Estimates for ideal, clean interfaces

{"formula": "film of Ti3AlC(100) [Pm-3m] on LaSb(100) [Fm-3m]", "xc": "estimated r2SCAN+rVV10", "work of separation [J/m²]": 1.61}
{"formula": "P4/mmm FePd(001) on F-43m CuBr(111)A", "xc": "estimated r2SCAN+rVV10", "remark": "this method failed a lab check: work of separation", "work of separation [J/m²]": 1.45}
{"formula": "film of YPd3(100) [Pm-3m] on NiO(100) [Fm-3m]", "xc": "estimated r2SCAN+rVV10", "remark": "this method failed a lab check: work of separation", "work of separation [J/m²]": 1.72}
{"formula": "P63/mmc Ti(10-11) on Pnma TiB(101)", "xc": "estimated r2SCAN+rVV10", "work of separation [J/m²]": 5.5}